Approximate values: calculated results with some random noise added.

Based on approximate r2SCAN+rVV10 with HSE06 band edges, the CBO (PtSTe relative to TiNBr) for a PtSTe/TiNBr van der Waals heterostructure (remark: unreliable, as it has next to no gap) is estimated at 1.11 eV.
In this work, the CBO (Bi₂Te₂Se relative to HfNBr) for a Bi₂Te₂Se/HfNBr van der Waals heterostructure at the approximate r2SCAN+rVV10 with HSE06 band edges level is -0.6 eV.
For a BiClTe/WSi₂N₄ van der Waals heterostructure, approximate r2SCAN+rVV10 with HSE06 band edges gives the CBO (BiClTe relative to WSi₂N₄) as -1.59 eV.
At the approximate r2SCAN+rVV10 with HSE06 band edges level, the CBO (PtS₂ relative to WSe₂) for a PtS₂/WSe₂ van der Waals heterostructure is about -0.71 eV.
Going by approximate r2SCAN+rVV10 with HSE06 band edges, the CBO (InOBr relative to InSe) for InOBr on InSe should be -0.10 eV.
